# Machine-learning estimates for possibly hypothetical materials (not simulated directly)

Formula, Space group, System, Method, Remark, Result
Pb₇HgTi₁₂O₃₂, "Cm, No. 8", (11-1) facet, ML-r²SCAN+rVV10, -, surface energy γ 0.82 J/m2
BeGeN₂, "Pna2₁, No. 33", (120) facet, ML-r2SCAN meta-GGA, -, ionization potential 5.65 eV
CsRbSe₃, "Cmc2₁, No. 36", -, ML-r2SCAN meta-GGA, -, ε_elec from r2SCAN 4.61
V(110) on Mo₂C(111) (ζ-Fe2N structure), -, -, ML-r²SCAN+rVV10, this method failed a lab check, W_sep 4.75 J/m2
Ge₂SiO₆, "P4₂/mnm, No. 136", -, ML-HSE06 hybrid DFT, -, electronic contribution to the dielectric constant 3.62
Ca2ZnAsSb, Cmc21, at 300 K, ML-r2SCAN meta-GGA, -, lattice contribution to thermal conductivity in the isotopically pure limit 1.91 W/m-K
Zr₀.₅₂Hf₀.₂₈Lu₀.₁₁Ti₀.₀₉O₁.₉₄₅ glass, -, -, ML-r²SCAN+rVV10, a learned potential made the glass, mass density 6.92 g cm⁻³
LaAl0.25Sc0.75O3/K0.5Na0.5Ta0.5Nb0.5O3 on SrSnO3(001), -, -, an ML model of a dielectric-dependent hybrid with spin–orbit coupling, this method failed a lab check, valence band offset E_v(LaAl₀.₂₅Sc₀.₇₅O₃) − E_v(K₀.₅Na₀.₅Ta₀.₅Nb₀.₅O₃) -0.14 eV